Estimates from a network trained on simulations:

film of cubic BP(110) on monoclinic Sr<sub>2</sub>B<sub>2</sub>O<sub>5</sub>(001) / ML-r²SCAN+rVV10 with HSE06 band edges / valence band offset (BP relative to Sr<sub>2</sub>B<sub>2</sub>O<sub>5</sub>) 3.32 eV
Pnma SrCaSi(001) on F-43m DyNiSb(100) / ML-r²SCAN+rVV10 with HSE06 band edges (remark: 4f levels left out) / valence band offset (SrCaSi relative to DyNiSb) -0.10 eV